Estimates from a network trained on simulations for known or invented materials (not first-principles results).

amorphous HfSiO4 with an AlTa overlayer
functional: ML-r2SCAN
remark: a learned potential made the glass; this method failed a lab check
eWF: 4.00 eV

amorphous HfSiO4 with a Ba3Au overlayer
functional: ML-r2SCAN
remark: a learned potential made the glass; this method failed a lab check
eWF: 3.63 eV

Ba3Au on amorphous HfSiO4 with 2 O/nm² between them
functional: ML-r2SCAN
remark: a learned potential made the glass; this method failed a lab check
eWF: 3.63 eV

amorphous ZrO2 with a CdTi overlayer, with 7 interfacial O atoms per nm²
functional: ML-r2SCAN
remark: a learned potential made the glass; this method failed a lab check
eWF: 3.82 eV

amorphous Al2O3 with a largely disordered Pb3W overlayer, with 2 interfacial O atoms per nm²
functional: ML-r2SCAN
remark: a learned potential made the glass; this method failed a lab check
eWF: 4.26 eV

amorphous HfO2 with a crystalline NbBe overlayer, with 2 interfacial O atoms per nm²
functional: ML-r2SCAN
remark: a learned potential made the glass; this method failed a lab check
eWF: 3.79 eV

amorphous SiO2 with a SnV overlayer
functional: ML-r2SCAN
remark: a learned potential made the glass; this method failed a lab check
eWF: 4.37 eV

amorphous SiO2 with a crystalline Ta3ZrN4 overlayer
functional: ML-r2SCAN
remark: a learned potential made the glass; this method failed a lab check
eWF: 4.61 eV

largely disordered Ti3Al on amorphous ZrO2 with 2 O/nm² between them
functional: ML-r2SCAN
remark: a learned potential made the glass; this method failed a lab check
eWF: 3.62 eV

amorphous SiO2 with a VAl overlayer
functional: ML-r2SCAN
remark: a learned potential made the glass; this method failed a lab check
eWF: 4.01 eV

amorphous ZrO2 with an Ir3Ca overlayer
functional: ML-r2SCAN
remark: a learned potential made the glass; this method failed a lab check
eWF: 3.83 eV

amorphous HfO2 with an IrW overlayer
functional: ML-r2SCAN
remark: a learned potential made the glass; this method failed a lab check
eWF: 4.23 eV

amorphous ZrO2 with a BiGa overlayer
functional: ML-r2SCAN
remark: a learned potential made the glass; this method failed a lab check
eWF: 4.13 eV

Ru3Cu on amorphous HfSiO4
functional: ML-r2SCAN
remark: a learned potential made the glass; this method failed a lab check
eWF: 4.49 eV

amorphous ZrO2 with a crystalline Ti3HfN4 overlayer
functional: ML-r2SCAN
remark: a learned potential made the glass; this method failed a lab check
eWF: 3.60 eV

Ba3Ni on amorphous Al2O3
functional: ML-r2SCAN
remark: a learned potential made the glass; this method failed a lab check
eWF: 3.23 eV

amorphous ZrO2 with a crystalline NbAlN2 overlayer
functional: ML-r2SCAN
remark: a learned potential made the glass; this method failed a lab check
eWF: 3.84 eV

largely disordered Cd on amorphous HfSiO4
functional: ML-r2SCAN
remark: a learned potential made the glass; this method failed a lab check
eWF: 4.12 eV

Ti3Rh on amorphous SiO2
functional: ML-r2SCAN
remark: a learned potential made the glass; this method failed a lab check
eWF: 3.78 eV

amorphous Al2O3 with a Rh overlayer
functional: ML-r2SCAN
remark: a learned potential made the glass; this method failed a lab check
eWF: 4.85 eV

amorphous ZrO2 with a Bi3Lu overlayer
functional: ML-r2SCAN
remark: a learned potential made the glass; this method failed a lab check
eWF: 3.76 eV

amorphous SiO2 with a crystalline TiAlN2 overlayer
functional: ML-r2SCAN
remark: a learned potential made the glass; this method failed a lab check
eWF: 3.19 eV

amorphous Al2O3 with an Al3Cr overlayer
functional: ML-r2SCAN
remark: a learned potential made the glass; this method failed a lab check
eWF: 3.65 eV

amorphous Al2O3 with an Au3V overlayer
functional: ML-r2SCAN
remark: a learned potential made the glass; this method failed a lab check
eWF: 4.64 eV

Pb3Ag on amorphous SiO2
functional: ML-r2SCAN
remark: a learned potential made the glass; this method failed a lab check
eWF: 3.88 eV

amorphous SiO2 with a Mg3Sn overlayer
functional: ML-r2SCAN
remark: a learned potential made the glass; this method failed a lab check
eWF: 3.45 eV

crystalline Ti3Sc on amorphous HfO2 with 7 O/nm² between them
functional: ML-r2SCAN
remark: a learned potential made the glass; this method failed a lab check
eWF: 3.49 eV

crystalline W3Pt on amorphous Al2O3
functional: ML-r2SCAN
remark: a learned potential made the glass; this method failed a lab check
eWF: 4.62 eV

crystalline V3NbC4 on amorphous Al2O3
functional: ML-r2SCAN
remark: a learned potential made the glass; this method failed a lab check
eWF: 4.27 eV

amorphous ZrO2 with a crystalline MoWC2 overlayer
functional: ML-r2SCAN
remark: a learned potential made the glass; this method failed a lab check
eWF: 4.21 eV

BiMn on amorphous HfO2
functional: ML-r2SCAN
remark: a learned potential made the glass; this method failed a lab check
eWF: 4.33 eV

amorphous ZrO2 with a crystalline Pt3ZrN4 overlayer
functional: ML-r2SCAN
remark: a learned potential made the glass; this method failed a lab check
eWF: 4.29 eV